Properties predicted by machine learning:

When the junction between In0.375Ga0.625As0.5625P0.4375 and Ga0.625In0.375P (substrate: InP(001)) is calculated with ML-HSE06 with spin–orbit coupling (remark: this method failed a lab check), the hole barrier from the first layer into the second is 0.13 eV.
When the junction between In0.375Ga0.625As0.1875Sb0.8125 and InSb0.125As0.875 (substrate: GaSb(001)) is calculated with ML-HSE06 with spin–orbit coupling (remark: this method failed a lab check), the hole barrier from the first layer into the second is 0.43 eV.
We ran ML-HSE06 with spin–orbit coupling on the junction between Al0.75Ga0.25As0.3125P0.6875 and In0.1875Al0.25Ga0.5625As0.4375P0.5625 (substrate: In0.25Al0.25Ga0.5As0.3125P0.6875(001)) (remark: this method failed a lab check) and found that its hole barrier from the first layer into the second is -0.29 eV.
When the junction between Cd0.4375Zn0.5625Se and In0.1875Al0.8125As0.375Sb0.625 (substrate: AlSb(001)) is calculated with ML-HSE06 with spin–orbit coupling (remark: this method failed a lab check), the hole barrier from the first layer into the second is -0.85 eV.